Estimates, from a fitted model

For each compound: ML-estimated mean atomic volume [Å³]; ML-estimated total thermal conductivity [W/(m K)]; ML-estimated bulk modulus B [GPa]
Tl2Ag2PtF8, 16.56 0.37 38.0
Be2Ge7Cl6, 24.2 2.3 22.8
Ba0.974Eu0.75H2.447Cl, 19.07 2.0 30.7
MoC2I2O2 (R-3), 23.0 3.0 16.2
CeCsF4, 19.04 1.5 41.6
Hg1.96Ga0.04Rh, 20.2 26 96
Mg3GeH2, 15.28 3.1 48.9
CsMo2O4F5, 16.40 1.3 19.4
Ho3CuSiSe7, 22.6 0.8 66
Na2B3PO8, 10.58 2.8 61